Surrogate-model predictions for known or invented materials (not calculations)

With ML-DFT (PBEsol), we obtain for tetragonal Al8Ag4Ba [No. 139] a ρ(300 K) of 15.8 μΩ cm.